interface between IrSn₂ and β-Ga₂O₃(2̄01) by ML-r²SCAN with HSE06 band edges (remark: this method failed a lab check) -> Schottky barrier height for electrons 0.65 eV
interface between ZrRu₂ and InAlAs₂(001) by ML-r²SCAN with HSE06 band edges (remark: this method failed a lab check) -> Schottky barrier height for electrons 0.49 eV
ScPt on β-Ga2O3(100) by ML-r²SCAN with HSE06 band edges (remark: this method failed a lab check) -> Schottky barrier height for electrons 0.09 eV
LaIr5 on ZnO(0001) by ML-r²SCAN with HSE06 band edges (remark: this method failed a lab check) -> Schottky barrier height for electrons -0.41 eV